# Approximate values from a learned model for materials that may not exist (not calculations)

MgZnV (Imma) | ML-r2SCAN | predicted E_gap 0.00 eV
C₁₆H₂₆Pd₂N₂O₈ (P1) | ML-r²SCAN+rVV10 | B0 15.3 GPa
coronene (C₂₄H₁₂) | ML-r²SCAN+rVV10 | mh* 2.89 m0
glassy Al₂O₃-La₂O₃-Y₂O₃-SiO₂ (molar ratio 75.7:9.7:8.7:5.8) | an ML model of a learned potential | mass density ρm 3.60 g/cm³
amorphous Al61Si29Ta10 oxide | ML-r²SCAN with HSE06's shift (remark: a learned potential made the glass; this method failed a lab check) | predicted band gap energy by the Tauc method 5.44 eV
Ti₂Mo₆Al (C2/m) | ML-r2SCAN | bare plasma frequency ωpl 3.23 eV
glassy ZrO₂-TiO₂-SnO₂ (27 mol% TiO₂ and 10 mol% SnO₂, balance ZrO₂) | ML-r²SCAN+rVV10 (remark: a learned potential made the glass) | formation energy per atom -3.39 eV atom⁻¹
C₁₂H₂₁NO₂(012) surface (P1̄) | ML-r²SCAN+rVV10 | IP 5.24 eV